ML estimates for real and hypothetical materials:

ML-r2SCAN+rVV10 run on 2L-Nb3TeI7 (remark: this method failed a lab check) finished: work of adhesion (Wad) = 0.259 J/m^2
ML-r2SCAN+rVV10 run on 2L-NiTe (remark: this method failed a lab check) finished: work of adhesion (Wad) = 0.607 J/m^2